These notes report only estimates from a machine-learned model of what the named methods would give, not calculations or measurements. Some random noise has been added.

For reference, the estimated r2SCAN segregation energy (dopant energy at the best interface site minus that inside the semiconductor) for one In atom in place of a host Si atom at the interface between Sr and Si(001) (remark: an idealized interface) is -1.7 eV.
Within estimated r2SCAN, the dopant segregation energy (positive if the dopant prefers the semiconductor interior to every interface site) for one Co atom in an interstitial position in the interfacial region of NiGe (MnP type)/Ge(001) (remark: an idealized interface) comes to about -1.8 eV.
Here the bulk-to-interface segregation energy for a single Na interstitial at the junction of NbCr2 and Si(111) (remark: an idealized interface) is given by estimated r2SCAN as -1.9 eV.
For an extra Cr atom between lattice sites at the interface that Si(001) forms with Ag3Sn (relaxed from COD 9011118) (remark: an idealized interface), estimated r2SCAN gives the energy of segregation (dopant at the optimal interface site minus dopant in the semiconductor) as about -0.9 eV.
The predicted segregation energy per dopant atom for the S_i defect sitting between the Pd2Ge film and the Si(111) surface (remark: an idealized interface), using estimated r2SCAN, is -0.9 eV.
As for the As_Si substitutional defect at the junction of Zr and Si(111) (remark: an idealized interface), the minimum segregation energy (interface minus semiconductor interior, at the most favourable site) with estimated r2SCAN comes out at -1.3 eV.
Applied to interstitial Ru at the buried interface of Pt-covered Ge(001) (remark: an idealized interface), estimated r2SCAN gives the interfacial dopant segregation energy as -1.4 eV.
In the estimated r2SCAN description of Sb at a site normally held by Ge in the interfacial region of YGe (CrB type)/Ge(001) (remark: an idealized interface), the interface segregation energy is -1.05 eV.
The table lists the estimated r2SCAN segregation energy (best interface site versus semiconductor bulk, negative values favour pile-up) for interstitial F at an interface site in the amorphous HfO1.22N0.52/SiGe(001) stack (remark: an idealized interface; a learned potential made the glass) as -2.0 eV.
For a single Ga atom replacing Si at the plane of contact between Ti3Sb (relaxed from COD 1531827) and Si(001) (remark: an idealized interface), we find the estimated r2SCAN segregation energy (best interface site versus semiconductor bulk, negative values favour pile-up) to be about -1.1 eV.
In the case of one Ru atom in an interstitial position at the interface between Rh2Si and Si(111) (remark: an idealized interface), the dopant segregation energy from estimated r2SCAN is -2.14 eV.
Turning to one Ga atom in place of a host Si atom in the interfacial region of NbPtSi (relaxed from COD 1522281)/Si(001) (remark: an idealized interface), the estimated r2SCAN segregation energy amounts to -0.9 eV.
In this work, the minimum segregation energy (interface minus semiconductor interior, at the most favourable site) for one Al atom in place of a host Ge atom at the Hf2Si (CuAl2 type)/Ge(001) interface (remark: an idealized interface) at the estimated r2SCAN level is about -0.5 eV.
